Machine-learning estimates for real and hypothetical materials (not first-principles results):

## monoclinic K3InAs2(1 1 -1) slab (space group C2/c), from the bulk band edges
ML-r2SCAN+rVV10 results
ionization potential: 2.79 eV

## NbO/ZnSe(001) contact
ML-DFT-r2SCAN results
interface energy: -0.83 J/m²